Estimated by a model fitted to DFT

estimated r2SCAN+rVV10 run on rhombohedral Y2C (10-14) deposited on rhombohedral Bi2Te3 (0001) (remark: this method failed a lab check: work of separation) finished: work of separation = 1.95 J/m²
estimated r2SCAN+rVV10 run on tetragonal WSi2 (110) deposited on cubic BaMoO3 (100) finished: work of separation = 2.33 J/m²
estimated r2SCAN+rVV10 run on K (110) coating on C54-type TiSi2 (010) (remark: this method has passed no lab check, and failed one on pairs that react) finished: work of separation = 1.14 J/m²
estimated r2SCAN+rVV10 run on Fd-3m LiZn(111) on Cmcm Hf3AlN(001) finished: work of separation = 2.14 J/m²
estimated r2SCAN+rVV10 run on Fm-3m Ir(110) on P63/mmc PtSb(10-10) finished: work of separation = 2.97 J/m²
estimated r2SCAN+rVV10 run on Ce (001) coating on β-gallia-type Al2O3 (100) (remark: this method failed a lab check: a work of adhesion's change between two substrates) finished: work of separation = 0.93 J/m²
estimated r2SCAN+rVV10 run on cubic AgBr (100) deposited on fluorite ThO2 (111) finished: work of separation = 0.51 J/m²
estimated r2SCAN+rVV10 run on Sn (100) coating on ZnTiO3 (0001) (remark: this method failed a lab check: a work of adhesion's change between two substrates) finished: work of separation = 0.62 J/m²
estimated r2SCAN+rVV10 run on hexagonal TaB2 (10-11) deposited on cubic MgPd (100) finished: work of separation = 2.97 J/m²
estimated r2SCAN+rVV10 run on tetragonal Sn (100) deposited on tetragonal NiF2 (100) (remark: this method failed a lab check: work of separation) finished: work of separation = 0.46 J/m²
estimated r2SCAN+rVV10 run on tetragonal Ti5Si4 (001) deposited on monoclinic Ag2SiS3 (001) (remark: this method failed a lab check: work of separation) finished: work of separation = 1.92 J/m²
estimated r2SCAN+rVV10 run on tetragonal V8N (100) deposited on tetragonal LaCuOS (001) (remark: this method failed a lab check: work of separation) finished: work of separation = 2.8 J/m²
estimated r2SCAN+rVV10 run on Fm-3m Pd(111) on F-43m GaAs(111)A (remark: this method failed a lab check: work of separation) finished: work of separation = 2.48 J/m²
estimated r2SCAN+rVV10 run on cubic Pd3Sn (100) deposited on TiSi2 (010) [Fddd] finished: work of separation = 3.78 J/m²
estimated r2SCAN+rVV10 run on cubic BaMoO3 (110) deposited on cubic Mo3Ga (110) finished: work of separation = 2.48 J/m²
estimated r2SCAN+rVV10 run on P-31m Ta2N(10-10) on P4/mmm PdHg(101) finished: work of separation = 2.78 J/m²
estimated r2SCAN+rVV10 run on cubic YSe (100) deposited on α-Pt2Si (100) finished: work of separation = 2.42 J/m²
estimated r2SCAN+rVV10 run on bcc W (111) deposited on pyrite-type PdSb2 (111) finished: work of separation = 4.13 J/m²
estimated r2SCAN+rVV10 run on Im-3m Ta(110) on Cm InGa3N4(010) [wurtzite (11-20)] (remark: this method failed a lab check: work of separation) finished: work of separation = 3.52 J/m²
estimated r2SCAN+rVV10 run on R-3m SmSI(0001) on I41/a SrZnF4(001) finished: work of separation = 0.28 J/m²
estimated r2SCAN+rVV10 run on Re (0001) coating on Hf-terminated HfB2 (0001) (remark: this method has passed no lab check, and failed one on pairs that react) finished: work of separation = 5.25 J/m²
estimated r2SCAN+rVV10 run on P63/mmc La(0001) on F-43m HoNiSb(110) (remark: this method failed a lab check: work of separation) finished: work of separation = 2.17 J/m²
estimated r2SCAN+rVV10 run on hexagonal Nb3S4 (10-10) deposited on tetragonal Ta4N5 (001) finished: work of separation = 2.06 J/m²
estimated r2SCAN+rVV10 run on fcc Co (111) deposited on cubic GaP (111)A (remark: this method failed a lab check: work of separation) finished: work of separation = 2.71 J/m²